Machine-learning estimates, not calculations

compound	symmetry	case	method	result
SnO2	P42/mnm	diffusing Cr interstitials [+1], rutile	estimated r2SCAN	hopping barrier for long-range diffusion 0.38 eV
AlAs	F-43m	interstitial Zr diffusion, zinc-blende, charge 0	ML-estimated r2SCAN	migration barrier 1.85 eV
rock-salt TiC	-	Ni_Ti–V_Ti pair	ML-estimated r2SCAN	migration barrier 4.6 eV
ZnTe	F-43m	Be_Zn-V_Zn pair carrying total charge -2, zinc-blende	estimated r2SCAN	activation energy for migration 1.52 eV
ZnSe	F-43m	Ti_Zn + V_Zn complex carrying total charge 0, zinc-blende	surrogate r2SCAN	long-range migration barrier 1.56 eV
ZnS	F-43m	W(Zn) diffusing via V(Zn), q = +2, zinc-blende	ML-estimated r2SCAN	rate-limiting migration barrier 2 eV
InP	F-43m	interstitial Al diffusion, zinc-blende, charge +3	ML-estimated r2SCAN	migration barrier 1.43 eV
SiC	F-43m	interstitial Ti diffusion, 3C, charge +2	ML-estimated r2SCAN	migration barrier 2.48 eV
La2O3	-	interstitial Br atom with charge +3, hexagonal	estimated r2SCAN	rate-limiting migration barrier 1.77 eV
GeO2	-	P(i) with charge -1, rutile	ML-estimated r2SCAN	migration energy 1.22 eV
ZrO2	P42/nmc	In_Zr bound to a nearest-neighbour Zr vacancy with charge -5, tetragonal	estimated HSE06	migration energy 2.73 eV
β-Ga2O3	-	Ge(i), q = 0	ML-predicted HSE06	kinetic barrier to long-range diffusion 0.52 eV